Estimates, from a fitted model

Columns: ML-estimated linear thermal expansion coefficient [10⁻⁶/K]; ML-estimated Debye temperature [K]; ML-estimated heat of formation [eV/atom]
Ca11Si3C8 | 13, 426, -0.31
Sr3Zr3CdF20 | 13, 310, -3.90
Gd4Cu0.03Ni2.97O9.78 | 11, 402, -2.73
Cu0.13Zn0.87O | 4.9, 403, -1.67
Na0.94V0.9Ni0.1O2 | 14, 537, -2.35
Cu0.69Co2.31O4 | 10, 435, -1.20
V8Cu9O29 | 7.2, 372, -1.78
Ti2AuN | 10, 382, -1.13
CoScO(MnO3) | 7.9, 516, -2.52
Al0.783Fe0.261Ni0.904Co0.048 | 14, 452, -0.48
AlFe2Tm (space group #225) | 13, 349, -0.30
Cu6Si5 | 14, 419, -0.05
Sr4ErB3Se10 | 14, 209, -1.39
CoNaNb2IO10 | 13, 393, -1.93
Co3Ge | 13, 391, -0.13
Sr0.97Cu0.03Ge2B2O8 | 8, 503, -2.51
Ni0.95As0.05 | 13, 440, -0.03
Ba0.65Ca0.35CO3 | 21, 356, -2.53
La2Fe5Ga3 | 13, 291, -0.31
PtGe4 | 14, 304, -0.22
Gd4(As2Se)3 | 13, 264, -1.34
CrGaS3 | 10, 308, -0.92
SrGa2GeSe6 | 11, 220, -0.97
Ba12C18H4Mg | 14, 226, -0.25
Pd3Sn4 | 14, 234, -0.52
Sr2Os2O7 | 7.8, 402, -2.01
KGd(WS4)2 | 16, 193, -1.04
GdCuSb2 | 15, 210, -0.72
Pt0.9In0.1 | 9, 232, -0.13
Ti0.91Nb0.09O0.0021 | 10, 328, -0.03
SrY2CuO5 | 10, 450, -3.08
Sr0.69Fe0.31CO3 | 15, 417, -2.21